ML estimates for possibly hypothetical materials (not calculations):

Crystal & Space group & System & Theory & Remark & Result \\
\hline
BaIn2Ta2O9 & Cmc21 & (110) surface & an ML model of the study of adsorption in HSE06+D4 (starting from r²SCAN's structures) & - & H* adsorption energy ΔE$_{ads}$ (hybrid DFT, HSE06+D4) 0.2 eV \\
amorphous Zn$_{0.83}$Zr$_{0.17}$O$_{1.17}$ & - & - & ML-r²SCAN+rVV10 & a learned potential made the glass & tensile modulus 96 GPa \\
FeAs2O6 & Cm & - & ML-HSE06, on the structure from r²SCAN+U & - & high-frequency relative permittivity 3.4 \\
AlO & Immm & - & ML-r²SCAN & - & low-frequency dielectric constant 8 \\
Cs$_{5}$SiBi$_{2}$P & No. 14 & - & ML-r²SCAN+rVV10 & - & r2SCAN-BTE orientationally averaged lattice thermal conductivity at room temperature in the isotopically pure limit 0.28 W/m-K \\
amorphous Ti52H43N5 at 2.156 g/cm³ & - & - & ML-r²SCAN & a learned potential made the glass & ε(0) 16 \\
rhombohedral Bi$_{4}$Se$_{3}$(0001) contact on TiO$_{2}$(101) (I4$_{1}$/amd) & - & - & ML-r²SCAN+rVV10 with HSE06 band edges & this method failed a lab check & electron barrier height 0.2 eV \\
Pb$_{5}$Ga$_{6}$O$_{14}$(110) surface & No. 36 & - & ML-r²SCAN & - & specific surface energy 0.7 J m⁻² \\
CaTe$_{5}$N$_{2}$ & No. 71 & - & ML-r²SCAN & - & ΔH$_{f}$ -0.1 eV atom⁻¹ \\
Al3Sc(111) on MgF2(101) (rutile structure) & - & - & ML-r²SCAN+rVV10 & this method failed a lab check & work of separation W$_{sep}$ 0.6 J m⁻² \\
MgOs$_{2}$Sn$_{2}$(101) surface & No. 139 & - & ML-r²SCAN & - & WF 4.3 eV \\
ZnSi$_{2}$PN$_{5}$ & No. 4 & - & ML-HSE & - & estimated energy gap 4.8 eV \\
In$_{x}$Ga$_{1-x}$As (x = 0.1875)/GaAs interface, strained to In$_{0.5}$Al$_{0.5}$P (001) & - & - & ML-HSE06 + SOC & this method failed a lab check & E$_{v}$(In$_{0.1875}$Ga$_{0.8125}$As) - E$_{v}$(GaAs) 0.0 eV \\
LaZn3Hg2P5 & P1 & - & ML-r²SCAN & - & bulk modulus 68 GPa \\
amorphous 42.3ZrO2-14.3Al2O3-28.6TiO2-14.9SiO2 (mol%) & - & - & ML-r²SCAN+rVV10 & a learned potential made the glass & tensile modulus 125 GPa \\
Ce$_{2}$SnBr$_{8}$ & No. 12 & - & ML-r²SCAN+rVV10 & - & effective mass (holes) 20 m_e \\